Surrogate-model predictions

surrogate DFT-r2SCAN run on tetragonal SrTiO₃ (space group I4/mcm), diffusion of interstitial W, 4+ charge state finished: migration barrier = 2.67 eV
surrogate DFT-r2SCAN run on anatase TiO₂ (space group I4₁/amd), vacancy-assisted diffusion of substitutional P on Ti sites, 3- charge state finished: migration barrier = 2.58 eV
ML-DFT-r2SCAN run on zinc-blende CdTe (space group F4̄3m), diffusion of interstitial Mo, 1+ charge state finished: migration barrier = 0.7 eV
estimated DFT-r2SCAN run on rock-salt MgO (space group Fm3̄m), vacancy-assisted diffusion of substitutional As on Mg sites, 1- charge state finished: migration barrier = 2.52 eV
estimated DFT-HSE06 run on wurtzite ZnO (space group P6₃mc), diffusion of interstitial Ti, 2+ charge state finished: migration barrier = 1.09 eV
ML-DFT-r2SCAN run on WS2 (space group P63/mmc), Ca migration by the interstitial mechanism, bulk 2H, charge +2 finished: migration barrier = 1.47 eV
surrogate DFT-HSE06 run on monoclinic HfO₂ (space group P2₁/c), diffusion of interstitial Sc, 3+ charge state finished: migration barrier = 2.5 eV
surrogate DFT-HSE06 run on SnO (space group P4/nmm), K migration by the interstitial mechanism, tetragonal, charge +1 finished: migration barrier = 0.56 eV